Estimated by a model fitted to DFT

{"compound": "4H-SiC", "space_group": "P63mc", "system": "Au on Si's site next to B on C's site", "method": "ML-predicted DFT-HSE06", "remark": "shallow levels aren't counted", "E(+/0) - E_VBM [eV]": 0.01}
{"compound": "beta-Si3N4", "space_group": "P63/m", "system": "As on Si's site next to Nb on Si's site", "method": "ML-estimated DFT-HSE06", "remark": "shallow levels aren't counted", "E(0/-) - E_VBM [eV]": 3.7}
{"compound": "alpha-quartz SiO2", "space_group": "P3_221, No. 154", "system": "(K_i + Sr_Si) complex", "method": "surrogate DFT-HSE06", "remark": "shallow levels aren't counted", "E(+/0) - E_VBM [eV]": 1.87}
{"compound": "HfZrO4", "space_group": "Pc", "system": "Cd on Zr's site next to P on Hf's site, an ordered alloy", "method": "ML-estimated DFT-HSE06", "remark": "shallow levels aren't counted", "E(3-/5-) - E_VBM [eV]": 5.25}
{"compound": "monoclinic HfO2", "space_group": "P2_1/c, No. 14", "system": "(V_Hf + P_Hf) complex", "method": "ML-DFT-HSE06", "remark": "shallow levels aren't counted", "E(+/0) - E_VBM [eV]": 1.57}
{"compound": "cubic Sc2O3", "space_group": "Ia-3", "system": "Li on Sc's site next to interstitial H", "method": "surrogate DFT-HSE06", "remark": "shallow levels aren't counted", "E(0/-) - E_VBM [eV]": 0.89}
{"compound": "monoclinic ZrO2", "space_group": "P2_1/c, No. 14", "system": "(O_i + Fe_i) complex", "method": "surrogate DFT-HSE06", "remark": "shallow levels aren't counted", "E(2+/+) - E_VBM [eV]": 1.72}
{"compound": "diamond cubic Si", "space_group": "Fd-3m", "system": "Ge on Si's site next to a vacancy of Si", "method": "ML-estimated DFT-HSE06", "remark": "shallow levels aren't counted", "E(0/-) - E_VBM [eV]": 0.71}
{"compound": "α-CaF2", "system": "(Ta_Ca + N_F) complex", "method": "ML-DFT-HSE06", "remark": "shallow levels aren't counted", "E(2-/3-) - E_VBM [eV]": 9.35}
{"compound": "theta-Al2O3", "space_group": "C2/m, No. 12", "system": "(Fe_i + Ge_Al) complex", "method": "estimated DFT-HSE06", "remark": "shallow levels aren't counted", "E(+/0) - E_VBM [eV]": 4.95}
{"compound": "w-AlN", "system": "(Nb_Al + Fe_Al) complex", "method": "ML-estimated DFT-HSE06", "remark": "shallow levels aren't counted", "E(+/0) - E_VBM [eV]": 3.31}
{"compound": "monoclinic Ga2O3", "system": "(Be_i + Mo_Ga) complex", "method": "ML-predicted DFT-HSE06", "remark": "shallow levels aren't counted", "E(4+/3+) - E_VBM [eV]": 1.47}
{"compound": "zinc blende SiGe", "system": "(N_i + Co_i) complex, ordered arrangement of the alloy atoms", "method": "surrogate DFT-HSE06", "remark": "shallow levels aren't counted", "E(+/0) - E_VBM [eV]": 0.06}
{"compound": "bixbyite In2O3", "space_group": "Ia-3, No. 206", "system": "(Sc_In + Ca_In) complex", "method": "ML-DFT-HSE06", "remark": "shallow levels aren't counted", "E(+/0) - E_VBM [eV]": 0.48}
{"compound": "B4 ZnO", "system": "(Re_Zn + Ag_Zn) complex", "method": "surrogate DFT-HSE06", "remark": "shallow levels aren't counted", "E(2+/+) - E_VBM [eV]": 1.59}
{"compound": "zinc-blende GaP", "space_group": "F-43m", "system": "Ag on Ga's site next to Zn on Ga's site", "method": "ML-predicted DFT-HSE06", "remark": "shallow levels aren't counted", "E(-/2-) - E_VBM [eV]": 0.6}